tetragonal CoF<sub>2</sub>(101)/hexagonal Sr(0001) stack by ML-r²SCAN+rVV10 (remark: this method failed a lab check) → work of separation 2.13 J m⁻²
hexagonal V<sub>2</sub>GaC(0001)/orthorhombic ZrO<sub>2</sub>(210) stack by ML-r²SCAN+rVV10 (remark: this method failed a lab check) → work of separation 2.17 J m⁻²
cubic YPt<sub>2</sub>(110)/ErAlO<sub>3</sub>(001) [Pnma] stack by ML-r²SCAN+rVV10 (remark: this method failed a lab check) → work of separation 2.17 J m⁻²
rhombohedral SnSb<sub>2</sub>Te<sub>4</sub>(0001)/hexagonal WC(11-20) stack, fit 2 by ML-r²SCAN+rVV10 (remark: this method failed a lab check) → work of separation 1.55 J m⁻²
cubic CaF<sub>2</sub>(111)/tetragonal NbP(103) stack, fit 2 by ML-r²SCAN+rVV10 (remark: this method failed a lab check) → work of separation 0.62 J m⁻²
monoclinic Ta<sub>2</sub>O<sub>5</sub>(100)/orthorhombic BaTiO<sub>3</sub>(100) stack, fit 4 by ML-r²SCAN+rVV10 (remark: this method failed a lab check) → work of separation 1.91 J m⁻²
rhombohedral RbHoS<sub>2</sub>(0001)/cubic Au(100) stack by ML-r²SCAN+rVV10 (remark: this method failed a lab check) → work of separation 0.48 J m⁻²
hexagonal NbN(10-10)/orthorhombic SrHfO<sub>3</sub>(101) stack, fit 3 by ML-r²SCAN+rVV10 (remark: this method failed a lab check) → work of separation 1.76 J m⁻²
tetragonal CaCrO<sub>4</sub>(101)/cubic MgO(100) stack, fit 2 by ML-r²SCAN+rVV10 (remark: this method failed a lab check) → work of separation 0.58 J m⁻²
cubic YMg(110)/cubic SrS(100) stack by ML-r²SCAN+rVV10 (remark: this method failed a lab check) → work of separation 0.70 J m⁻²
orthorhombic Ge<sub>2</sub>ON<sub>2</sub>(110)/monoclinic In<sub>2</sub>Ge<sub>2</sub>O<sub>7</sub>(110) stack by ML-r²SCAN+rVV10 (remark: this method failed a lab check) → work of separation 1.79 J m⁻²
tetragonal PbF<sub>4</sub>(001)/tetragonal Sr<sub>2</sub>Nb<sub>5</sub>O<sub>9</sub>(001) stack by ML-r²SCAN+rVV10 (remark: this method failed a lab check) → work of separation 3.48 J m⁻²
Ibam Na3AgO2(110) on F-43m InP(110) by ML-r²SCAN+rVV10 (remark: this method failed a lab check) → work of separation 1.16 J m⁻²
cubic Pd(100)/cubic Si(110) stack, fit 2 by ML-r²SCAN+rVV10 (remark: this method failed a lab check) → work of separation 4.50 J m⁻²
monoclinic Cu<sub>6</sub>Sn<sub>5</sub>(100)/cubic Cu(111) stack, fit 3 by ML-r²SCAN+rVV10 (remark: this method failed a lab check) → work of separation 2.42 J m⁻²
TiSi<sub>2</sub>(010) [Cmcm]/orthorhombic RuP<sub>2</sub>(101) stack by ML-r²SCAN+rVV10 (remark: this method failed a lab check) → work of separation 3.36 J m⁻²
TiO<sub>2</sub>(100) [P4<sub>2</sub>/mnm]/hexagonal AlTi<sub>4</sub>N<sub>3</sub>(0001) stack by ML-r²SCAN+rVV10 (remark: this method failed a lab check) → work of separation 3.43 J m⁻²
cubic TiW(111) [bcc (111)]/cubic RuAl(110) stack by ML-r²SCAN+rVV10 (remark: this method failed a lab check) → work of separation 4.77 J m⁻²
cubic La<sub>2</sub>Sn<sub>2</sub>O<sub>7</sub>(100)/orthorhombic CaTiO<sub>3</sub>(010) stack, fit 4 by ML-r²SCAN+rVV10 (remark: this method failed a lab check) → work of separation 2.02 J m⁻²
hexagonal MoSe<sub>2</sub>(0001)/cubic ZnGa<sub>2</sub>O<sub>4</sub>(110) stack by ML-r²SCAN+rVV10 (remark: this method failed a lab check) → work of separation 0.39 J m⁻²
P63/mmc Zr2InN(0001) on Fm-3m HoAs(100) by ML-r²SCAN+rVV10 (remark: this method failed a lab check) → work of separation 2.47 J m⁻²
cubic ZrW<sub>2</sub>(110)/tetragonal LaSF(001) stack by ML-r²SCAN+rVV10 (remark: this method failed a lab check) → work of separation 2.05 J m⁻²
R-3c RhF3(0001) on P-3m1 Nd2O3(0001) by ML-r²SCAN+rVV10 (remark: this method failed a lab check) → work of separation 2.09 J m⁻²
tetragonal CoPt(001)/monoclinic Zn<sub>2</sub>V<sub>2</sub>O<sub>7</sub>(110) stack by ML-r²SCAN+rVV10 (remark: this method failed a lab check) → work of separation 1.96 J m⁻²
P42/mnm CoGa3(001) on Im-3m Mo(111) by ML-r²SCAN+rVV10 (remark: this method failed a lab check) → work of separation 4.30 J m⁻²
cubic ZnSe<sub>2</sub>(100)/cubic TiN(100) stack by ML-r²SCAN+rVV10 (remark: this method failed a lab check) → work of separation 0.97 J m⁻²
Pm-3m ScF3(110) on Pbam PbZrO3(001) by ML-r²SCAN+rVV10 (remark: this method failed a lab check) → work of separation 1.30 J m⁻²
tetragonal Si<sub>3</sub>Ge(110) [diamond structure (100)]/cubic TmN(100) stack by ML-r²SCAN+rVV10 (remark: this method failed a lab check) → work of separation 1.57 J m⁻²
cubic Mo<sub>3</sub>Ge(100)/cubic YRh<sub>2</sub>(111) stack by ML-r²SCAN+rVV10 (remark: this method failed a lab check) → work of separation 4.09 J m⁻²
rhombohedral NaScO<sub>2</sub>(0001)/tetragonal BaZrN<sub>2</sub>(001) stack by ML-r²SCAN+rVV10 (remark: this method failed a lab check) → work of separation 1.08 J m⁻²
hexagonal Hf<sub>3</sub>Al<sub>3</sub>C<sub>5</sub>(0001)/cubic BeS(110) stack by ML-r²SCAN+rVV10 (remark: this method failed a lab check) → work of separation 1.29 J m⁻²
hexagonal Si<sub>3</sub>N<sub>4</sub>(10-10)/rhombohedral RbDyO<sub>2</sub>(0001) stack by ML-r²SCAN+rVV10 (remark: this method failed a lab check) → work of separation 0.48 J m⁻²